Surrogate-model predictions

1. Li (110) bonded to Ti-terminated Ti2GaC (0001): ML-predicted r2SCAN+rVV10 (remark: this method has passed no lab check, and failed one on pairs that react) work of separation 2.1 J m⁻²
2. cubic SrF2 (111)/orthorhombic SrGa2Te4 (110): ML-predicted r2SCAN+rVV10 work of separation 0.3 J m⁻²
3. cubic CaS (100)/tetragonal Cu2ZnGeTe4 (001): ML-predicted r2SCAN+rVV10 work of separation 0.5 J m⁻²
4. Cr (110) bonded to V2O5 (001): ML-predicted r2SCAN+rVV10 (remark: this method failed a lab check: a work of adhesion's change between two substrates) work of separation 2.2 J m⁻²
5. cubic HfW2 (100)/cubic ZrRh3 (100): ML-predicted r2SCAN+rVV10 work of separation 5.9 J m⁻²
6. cubic CoSi (100)/cubic CsAu (110): ML-predicted r2SCAN+rVV10 (remark: this method failed a lab check: work of separation) work of separation 1.1 J m⁻²
7. monoclinic TiS3 (001)/orthorhombic LaYO3 (001): ML-predicted r2SCAN+rVV10 work of separation 0.6 J m⁻²
8. cubic K2Se (110)/orthorhombic CaPtO3 (110): ML-predicted r2SCAN+rVV10 work of separation 1.2 J m⁻²